Ru2CoTa (P4/mmm, no. 123); ML-r2SCAN; intraband plasma frequency 5.21 eV
Ga2Se3 (Cc, no. 9), native Ga interstitial; ML-DD-RSH-CAM (remark: further charges may be stable); (+/0) defect level above the top of the valence band 2.27 eV
Ga2Mg3N4 (C2/c, no. 15), substitutional C impurity at the N site; ML-r²SCAN with HSE06 band edges (remark: further charges may be stable); (0/-) defect level above the top of the valence band 1.07 eV
ZrRaSe3 (Pnma, no. 62); ML-r²SCAN+rVV10; mh 0.71 m₀
Hf2Fe2O7 (C2/m, no. 12), (111) face; ML-r²SCAN+U; ionisation energy 6.53 eV
BeAg2SiSe4 (I-4, no. 82), interchange of one Be atom and one Si atom, charge: 0; ML-r²SCAN+rVV10; formation energy of a close antisite pair 1.13 eV
Y3NiHfN5 (P21/c), interstitial H; an ML model of the study of a defect (r²SCAN, against HSE06's band edges) (remark: further charges may be stable); defect formation energy at mid-gap under the most favorable growth conditions 0.41 eV
amorphous Si53Te47; ML-r²SCAN+rVV10 (remark: a learned potential made the glass); density 4.00 g/cc
Ga6Sc3Y3Si4 (P-1, no. 2), (01-1) face; ML-r2SCAN; surface formation energy 1.13 J/m²
Ru host with Li solute at T = 550 K; ML-r2SCAN; segregation free energy at grain boundaries (ΔF_seg) -0.51 eV
Sc2Se3 (Fddd, no. 70), substitutional Fe impurity at the Sc site; ML-HSE06 (remark: further charges may be stable); (+/0) defect level above the top of the valence band 0.01 eV
Pt2Ru5Zr4Hf2 (P4/m, no. 83); ML-r2SCAN; intraband plasma frequency 3.56 eV
IrZr7N16 (P-6m2, no. 187); ML-r2SCAN; estimated E_gap 0.00 eV
ZrPdPtAl (F-43m); ML-r2SCAN; shear modulus μ 20.9 GPa
CaAg contact to β-Ga2O3(001); ML-r²SCAN with HSE06 band edges (remark: this method failed a lab check); φBn -0.05 eV
LiI (P63mc); ML-r²SCAN+rVV10; estimated E_gap 5.06 eV
a-Nb80Sb20; ML-r²SCAN with HSE06's shift (remark: a learned potential made the glass; this method failed a lab check); estimated Tauc bandgap Eg 2.69 eV
La2Al6BAs (R-3m); ML-r2SCAN; estimated E_gap 0.00 eV
Ag(111)/CuAu(110); ML-r²SCAN+rVV10 (remark: this method failed a lab check); work of separation 2.42 J/m²
Li(110) on YF3(111) (β-YF3 structure); ML-r²SCAN+rVV10 (remark: this method failed a lab check); work of separation 0.80 J/m²
TiCaO3 (R-3c, no. 167); ML-GW (G0W0@r²SCAN); estimated E_gap 4.10 eV
Hf6MnGa5 (Immm); ML-r2SCAN; intraband plasma frequency 2.67 eV
cubic HfO2(111)/ZrSe3(001); ML-r²SCAN+rVV10 (remark: this method failed a lab check); work of separation 0.39 J/m²
Ga5Zn6Mg4La24Ca16 (R3m, no. 160), (0001) face; ML-RPBE; adsorption energy of atomic sulfur at the GGA-RPBE level -3.13 eV
Zn8CuCa7O16 (P2_1, no. 4); ML-r2SCAN; mean κ_lat at 300 K with no phonon–isotope scattering (r2SCAN phonon BTE) 2.93 W m-1 K-1
Cu(111) on InTaO4(010) (wolframite structure); ML-r²SCAN+rVV10 with HSE06 band edges; φBn 1.98 eV
PtBa2Si3 (P4/mmm, no. 123); ML-r2SCAN; bulk modulus B0 61 GPa
glassy Si0.9Sr0.1O1.22N0.45; ML-r²SCAN+rVV10 (remark: a learned potential made the glass); density 2.74 g/cc
Cr4NiTe4 (P-43m, no. 215); ML-r2SCAN; estimated E_gap 0.00 eV
In11S16 (P-4m2); ML-r²SCAN+rVV10; intraband plasma frequency 2.05 eV
Ni3Cd3V4O16 (C2221); ML-r²SCAN+U; bulk modulus B0 114 GPa
amorphous Si77Ti8Zr9Ca6 oxynitride with 28% N; ML-r²SCAN+rVV10 (remark: a learned potential made the glass); tensile modulus 109 GPa